Machine-learning estimates, not calculations

According to ML-r²SCAN+rVV10, the rhodium(100) [Fm-3m]/NbAu₂(10-11) [P6/mmm] interface has a work per unit area to separate the interface into two free surfaces of 4.6 J m-2.
At the ML-r²SCAN+rVV10 level, a tungsten(110)/molybdenum diboride (10−14) stack (remark: this method has passed no lab check, and failed one on pairs that react) shows a reversible work per unit area to separate the interface into two free surfaces of 4.51 J m-2.
At the ML-r²SCAN+rVV10 level, the neodymium hexaboride (111) [Pm-3m]/chromium aluminum carbide (0001) [P6₃/mmc] interface shows a work per unit area to separate the interface into two free surfaces of 4.05 J m-2.
According to ML-r²SCAN+rVV10, a silver(111)/α-silicon nitride-structured silicon nitride (10−10) stack (remark: this method failed its lab check) has a reversible work per unit area to separate the interface into two free surfaces of 1.33 J m-2.
At the ML-r²SCAN+rVV10 level, the scandium diboride (11-20) [P6/mmm]/calcium orthogermanate (100) [Pnma] interface (remark: this method failed a lab check: work of separation) shows a work per unit area to separate the interface into two free surfaces of 1.59 J m-2.
According to ML-r²SCAN+rVV10, the osmium(10-10) [P6₃/mmc]/BaAu₂P₄(001) [Fddd] interface (remark: this method failed a lab check: work of separation) has a work per unit area to separate the interface into two free surfaces of 3.43 J m-2.
According to ML-r²SCAN+rVV10, Im-3m Fe(110) on Pm-3m TlBr(100) (remark: this method failed a lab check: work of separation) has a work per unit area to separate the interface into two free surfaces of 0.62 J m-2.
According to ML-r²SCAN+rVV10, the lutetium tantalate (010) [P2/c]/SmSI(0001) [R-3m] interface has a work per unit area to separate the interface into two free surfaces of 0.22 J m-2.
According to ML-r²SCAN+rVV10, the yttrium diboride (11-20) [P6/mmm]/FeNi₃(110) [Pm-3m] interface has a work per unit area to separate the interface into two free surfaces of 3.11 J m-2.
According to ML-r²SCAN+rVV10, the Ti₅Si₄(101) [P4₁2₁2]/PdGa(100) [P2₁3] interface has a work per unit area to separate the interface into two free surfaces of 2.82 J m-2.
According to ML-r²SCAN+rVV10, Pd(001) on B-ended MgB2(10−14) (aluminium diboride structure) (remark: this method has passed no lab check, and failed one on pairs that react) has a reversible work per unit area to separate the interface into two free surfaces of 3.96 J m-2.
At the ML-r²SCAN+rVV10 level, Fm-3m TiC(100) on Fd-3m LaPt2(110) shows a work per unit area to separate the interface into two free surfaces of 2.69 J m-2.